ML-r²SCAN+rVV10 gives Zr$_{3}$Ba$_{5}$O$_{13}$ in P1 an estimated energy gap of 3.41 eV. ML-r2SCAN gives CsFeN2 in Cmce an estimated energy gap of 0.03 eV. ML-r2SCAN gives Ce2MgNSe2F in P21 an estimated energy gap of 0.58 eV. ML-r2SCAN predicts that AlV$_{4}$C$_{4}$ in I4/m has an estimated energy gap of 0.00 eV. ML-r2SCAN predicts that Pd$_{2}$Zn$_{2}$Al$_{4}$ScY$_{3}$ in Amm2 has an estimated energy gap of 0.00 eV. ML-r²SCAN+rVV10 gives Cs2TeSb4Se6S2 in P-1 an estimated energy gap of 1.27 eV. ML-r²SCANh gives Cd$_{2}$Tm$_{4}$SiS$_{9}$ in Fd$\bar{3}$m (remark: 4f levels left out) an estimated energy gap of 1.22 eV. ML-r²SCAN+rVV10 gives AgIr$_{2}$La$_{4}$ in R$\bar{3}$m an estimated energy gap of 0.00 eV.